Approximate values from a learned model for materials that may not exist (not calculations).

With ML-r²SCAN+rVV10 shifted to the HSE06 gap, we obtain for C₂₄H₁₀Br₂F₈P₄ in P1̄ a ν_d of 19.

Calculations on ordered Ti₀.₇₅Zr₀.₂₅Pb in C2/m with ML-r2SCAN yield a Young's modulus E of 103 GPa.

With ML-r²SCAN shifted to the HSE06 gap, we obtain for CrCs₄O₅ in I4 a 589 nm birefringence of 0.21.

Calculations on MgPt₂Si in P1 with ML-r2SCAN yield a volume per atom of 16 A^3/atom.

With ML-r2SCAN, we obtain for AlIrMnRu in F4̄3m an interband contribution to ε_2 at 1.5 eV of 25.

Calculations on FeInO₃ in C222₁ with ML-r²SCAN+U yield an upper limit of the phonon spectrum of 685 cm-1.

With ML-r2SCAN, we obtain for FeN₂Ru₂ in Cm a maximum on-site magnetic moment of 2.8 μ_B.

Calculations on DyGa₂Ni in Cmcm with ML-r2SCAN yield a C44 of 66 GPa.